crystal	space group	case	functional	migration barrier [eV]
CuRh	C2/m	Cu vacancy migration, path: the easiest	ML-r2SCAN on a learned potential's paths	0.86
SrMg2O3	P42/mnm	interstitial Mg (Mg_{i}) diffusion, ion charge: 2, path: the easiest	ML-HSE06 on a learned potential's paths	0.82
CdV2O6	C2/m	O vacancy migration, ion charge: -2, path: the easiest	ML-HSE06 on a learned potential's paths	0.43
AlGa7Sb8	F-43m	interstitial Al (Al_{i}) diffusion, ion charge: 3, path: the easiest	ML-r2SCAN+rVV10 on a learned potential's paths	0.73
Sr3Al2O6	C2/m	Sr vacancy migration, ion charge: 2, path: the easiest	ML-r2SCAN on a learned potential's paths	1.26
GeW21C7	Pm-3n	interstitial W (W_{i}) diffusion, path: the easiest	ML-r2SCAN on a learned potential's paths	0.93
AgGaSe2	I-42d	Ag vacancy migration, ion charge: 1, path: the easiest	ML-HSE06 on a learned potential's paths	0.49
Ca2Y2Zn15	R-3m	Zn migration by the vacancy mechanism, path: the easiest	ML-r2SCAN on a learned potential's paths	0.51